# Approximate values from a learned model for known or invented materials (not calculations)

LiPH2O2 homobilayer by ML-r²SCAN+rVV10 (remark: this method failed a lab check) → separation energy per unit area 0.153 J m-2
Pt2TlSe3 homobilayer by ML-r²SCAN+rVV10 (remark: this method failed a lab check) → separation energy per unit area 0.478 J m-2
ScPS4 homobilayer by ML-r²SCAN+rVV10 (remark: this method failed a lab check) → separation energy per unit area 0.229 J m-2
ThLaTe6 homobilayer by ML-r²SCAN+rVV10 (remark: this method failed a lab check) → separation energy per unit area 0.364 J m-2